Predictions of a model fitted to DFT for possibly hypothetical materials (not calculations).

According to ML-DFT-r2SCAN, V2Zn6In3Au9 [Cmme] has an estimated band gap of 0.00 eV.